B$_{20}$Co$_{65}$Zr$_{15}$ amorphous alloy by ML-DFT (r2SCAN) (remark: a learned potential made the glass) => formation energy relative to the pure elements -0.1 eV/atom
amorphous Hf52Cu31Ge17 oxide by ML-r2SCAN+rVV10 (remark: a learned potential made the glass) => formation energy relative to the pure elements -2.8 eV/atom
a-Al$_{0.84}$Y$_{0.16}$O$_{1.5}$ by ML-r2SCAN+rVV10 (remark: a learned potential made the glass) => formation energy relative to the pure elements -3.3 eV/atom
a-Ge$_{47}$In$_{17}$Te$_{36}$ by ML-r2SCAN+rVV10 (remark: a learned potential made the glass) => formation energy relative to the pure elements 0.0 eV/atom
amorphous As28Sb32Se40 by ML-r2SCAN+rVV10 (remark: a learned potential made the glass) => formation energy relative to the pure elements 0.0 eV/atom
amorphous Zr65Ti14Ta12Al9 oxide by ML-r2SCAN+rVV10 (remark: a learned potential made the glass) => formation energy relative to the pure elements -3.5 eV/atom
a-Nb$_2$O$_5$-SiO$_2$-TiO$_2$ (37.9 mol% Nb$_2$O$_5$ and 9.7 mol% TiO$_2$, balance SiO$_2$) by ML-r2SCAN+rVV10 (remark: a learned potential made the glass) => formation energy relative to the pure elements -2.9 eV/atom
a-In$_2$O$_3$-MgO-SnO$_2$-ZrO$_2$ (34.9 mol% SnO$_2$, 20.5 mol% In$_2$O$_3$ and 7.2 mol% ZrO$_2$, balance MgO) by ML-r2SCAN+rVV10 (remark: a learned potential made the glass) => formation energy relative to the pure elements -2.2 eV/atom
a-Na$_{0.72}$B$_{0.28}$O$_x$N$_y$ (N/(N+O) = 0.1) by ML-r2SCAN+rVV10 (remark: a learned potential made the glass) => formation energy relative to the pure elements -2.1 eV/atom
a-Se$_{73}$Ta$_{14}$Zr$_{13}$ by ML-r2SCAN+rVV10 (remark: a learned potential made the glass) => formation energy relative to the pure elements -0.8 eV/atom
W$_{62}$Zr$_{38}$ amorphous alloy by ML-DFT (r2SCAN) (remark: a learned potential made the glass) => formation energy relative to the pure elements 0.3 eV/atom
a-SnO$_2$-In$_2$O$_3$-WO$_3$-Al$_2$O$_3$ (35.2 mol% WO$_3$, 17.6 mol% In$_2$O$_3$ and 8.2 mol% Al$_2$O$_3$, balance SnO$_2$) by ML-r2SCAN+rVV10 (remark: a learned potential made the glass) => formation energy relative to the pure elements -2.1 eV/atom
amorphous Zn93La7 oxide by ML-r2SCAN+rVV10 (remark: a learned potential made the glass) => formation energy relative to the pure elements -1.7 eV/atom
a-Al$_{15}$C$_{82}$H$_3$ (mass density 3.063 g cm⁻³) by ML-r2SCAN+rVV10 (remark: a learned potential made the glass) => formation energy relative to the pure elements 0.5 eV/atom
a-As$_{17}$In$_{31}$Sb$_{52}$ by ML-r2SCAN+rVV10 (remark: a learned potential made the glass) => formation energy relative to the pure elements 0.0 eV/atom
a-TiO$_2$-La$_2$O$_3$-ZrO$_2$-SiO$_2$ (17.6 mol% La$_2$O$_3$, 17.6 mol% ZrO$_2$ and 10.6 mol% SiO$_2$, balance TiO$_2$) by ML-r2SCAN+rVV10 (remark: a learned potential made the glass) => formation energy relative to the pure elements -3.5 eV/atom
amorphous Cr73B16Co11 by ML-DFT (r2SCAN) (remark: a learned potential made the glass) => formation energy relative to the pure elements 0.3 eV/atom
a-TeO$_2$-Al$_2$O$_3$-TiO$_2$ (26.1 mol% TiO$_2$ and 24.2 mol% Al$_2$O$_3$, balance TeO$_2$) by ML-r2SCAN+rVV10 (remark: a learned potential made the glass) => formation energy relative to the pure elements -2.3 eV/atom
amorphous P$_2$O$_5$/Al$_2$O$_3$-doped SiO$_2$ (10.7 mol% P$_2$O$_5$ and 8.3 mol% Al$_2$O$_3$) by ML-r2SCAN+rVV10 (remark: a learned potential made the glass) => formation energy relative to the pure elements -2.9 eV/atom
a-Si$_{0.58}$B$_{0.33}$Al$_{0.09}$O$_x$N$_y$ (N/(N+O) = 0.2) by ML-r2SCAN+rVV10 (remark: a learned potential made the glass) => formation energy relative to the pure elements -2.4 eV/atom
amorphous Sn79In14Si7 oxide by ML-r2SCAN+rVV10 (remark: a learned potential made the glass) => formation energy relative to the pure elements -1.8 eV/atom
B$_8$Fe$_{85}$Ta$_7$ amorphous alloy by ML-DFT (r2SCAN) (remark: a learned potential made the glass) => formation energy relative to the pure elements 0.1 eV/atom
Au$_{23}$B$_{17}$Ni$_{55}$P$_5$ amorphous alloy by ML-DFT (r2SCAN) (remark: a learned potential made the glass) => formation energy relative to the pure elements -0.1 eV/atom
a-Si$_{0.65}$Zr$_{0.19}$Mg$_{0.16}$O$_x$N$_y$ (N/(N+O) = 0.64) by ML-r2SCAN+rVV10 (remark: a learned potential made the glass) => formation energy relative to the pure elements -1.9 eV/atom
a-Nb$_2$O$_5$-TiO$_2$-PbO (27.9 mol% TiO$_2$ and 25 mol% PbO, balance Nb$_2$O$_5$) by ML-r2SCAN+rVV10 (remark: a learned potential made the glass) => formation energy relative to the pure elements -2.8 eV/atom
a-C$_{15}$O$_4$Si$_{81}$ (mass density 2.517 g cm⁻³) by ML-r2SCAN+rVV10 (remark: a learned potential made the glass) => formation energy relative to the pure elements 0.1 eV/atom
a-S$_{43}$Sc$_{13}$Se$_{11}$Te$_{33}$ by ML-r2SCAN+rVV10 (remark: a learned potential made the glass) => formation energy relative to the pure elements -0.3 eV/atom
amorphous La41Zr35Si24 oxynitride with 44% N by ML-r2SCAN+rVV10 (remark: a learned potential made the glass) => formation energy relative to the pure elements -2.7 eV/atom
amorphous W67Si13B20 by ML-DFT (r2SCAN) (remark: a learned potential made the glass) => formation energy relative to the pure elements 0.1 eV/atom
Al$_{37}$Zr$_{63}$ amorphous alloy by ML-DFT (r2SCAN) (remark: a learned potential made the glass) => formation energy relative to the pure elements -0.2 eV/atom
amorphous Zn59Ge33Sn8 oxide by ML-r2SCAN+rVV10 (remark: a learned potential made the glass) => formation energy relative to the pure elements -1.7 eV/atom
amorphous Si46Al44P10 oxide by ML-r2SCAN+rVV10 (remark: a learned potential made the glass) => formation energy relative to the pure elements -3.0 eV/atom